Estimates for ideal, clean interfaces

1. P63/mmc Ti2InN(0001) on Im-3m Nb(110): ML-r2SCAN+rVV10 work of separation (WoS) 4.7 J m⁻²
2. orthorhombic SrZrO3(001) deposited on SrCuAs(10-12): ML-r2SCAN+rVV10 work of separation (WoS) 1.37 J m⁻²
3. I4/mmm TiGa3(001) on P63/mmc WS2(0001): ML-r2SCAN+rVV10 (remark: this method failed a lab check: work of separation) work of separation (WoS) 0.88 J m⁻²
4. PtSb(10-10) deposited on Cr(111): ML-r2SCAN+rVV10 work of separation (WoS) 2.99 J m⁻²
5. Fm-3m TiN(100) on Fm-3m HoS(100): ML-r2SCAN+rVV10 work of separation (WoS) 1.21 J m⁻²
6. InSb(100) deposited on rhombohedral MoS2(0001): ML-r2SCAN+rVV10 work of separation (WoS) 0.27 J m⁻²
7. Ti2GaC(0001) deposited on Sr2NI(10-14): ML-r2SCAN+rVV10 (remark: this method failed a lab check: work of separation) work of separation (WoS) 1 J m⁻²
8. ZrRh3(111) deposited on Na3Sb(10-10): ML-r2SCAN+rVV10 (remark: this method failed a lab check: work of separation) work of separation (WoS) 1.23 J m⁻²
9. PaAs(100) deposited on InTe(100): ML-r2SCAN+rVV10 work of separation (WoS) 0.94 J m⁻²
10. RuAl(110)–Ta2O5(111) interface: ML-r2SCAN+rVV10 (remark: this method failed a lab check: a work of adhesion's change between two substrates) interfacial cleavage energy 1.42 J m⁻²
11. Au(110) deposited on Sn(110): ML-r2SCAN+rVV10 work of separation (WoS) 2.07 J m⁻²
12. NbTe4(100) deposited on Zr3GeO8(101): ML-r2SCAN+rVV10 (remark: this method failed a lab check: work of separation) work of separation (WoS) 0.57 J m⁻²